Calculated results with some random noise added

approximate r2SCAN run on polar orthorhombic HfO2, interstitially diffusing Sn in charge state +4 (remark: r2SCAN's barrier changed by +0.41 eV from the smaller supercell to the larger, so it may not be converged in the cell's size) finished: long-range migration barrier (along [0 0 1]) = 2.41 eV
approximate HSE06 run on 4H-SiC, Sc on Si's site next to a vacancy of Si (remark: Sc_Si–v_Si(-3) can rearrange into a lower defect; Sc_Si–v_Si can rearrange into a lower defect; v_Si can rearrange into a lower defect) finished: fixed-charge binding energy for Sc_Si(-1) + v_Si(-2) → Sc_Si–v_Si(-3) = -0.62 eV
approximate HSE06 run on α-quartz SiO2, substitutional C on the Si site as a nearest neighbour of the Sn_Si substitutional defect finished: neutral binding energy = 0.18 eV
approximate r2SCAN run on Si in Fd-3m, substitutional As on the Si sublattice diffusing with a Si vacancy [0], diamond-cubic, unpaired electrons: 1 finished: migration enthalpy (in all three dimensions) = 0.81 eV
approximate HSE06 run on α-Al2O3, Ca_Al substitution beside a C_Al substitution finished: E(+1/0) − E_VBM = 1.05 eV
approximate HSE06 run on w-AlN, single Zn atom replacing Al next to the Ti-on-Al substitution finished: binding energy for E_F pinned at mid-gap = 0.63 eV
approximate HSE06 run on monoclinic ZrO2, Cl replacing an O atom next to a V_Zr vacancy (remark: Cl_O–v_Zr can rearrange into a lower defect; the host may rearrange around v_Zr(-2); v_Zr can rearrange into a lower defect) finished: defect-pair binding energy for Cl_O(+1) + v_Zr(-2) → Cl_O–v_Zr(-1) = 3.12 eV